Estimates, from a fitted model

For each compound: ML-estimated fundamental band gap [eV]; ML-estimated temperature of fusion [K]; ML-estimated average volume per atom [Å³]
RbAsPbS4: 2.01 784 27.8
ZnCu4HgGe2S8 (C2): 1.63 1236 19.25
YAuO2: 3.49 2101 16.21
Na0.4K0.6Ag2PS4: 2.89 966 22.2
BaNb2Ta2O11: 3.28 1857 14.03
KNaLa3Tl3Se7: 1.97 1264 30.4
ZnN0.3O0.7: 2.39 1791 12.27
Sc0.61Ga0.39N (P63mc): 2.87 2053 11.52